SrMgSF2 in P4mm, No. 99 / ML-r2SCAN / effective mass of a hole (m*h): 1.46 m0